Surrogate-model predictions

## PtAs2(110) deposited on BaBiO3(10-1)
surrogate r2SCAN+rVV10 results
work of separation: 1.55 J/m²

## P63/mmc Co(10-10) on P6222 NbGe2(10-10)
surrogate r2SCAN+rVV10 results
work of separation: 3.42 J/m²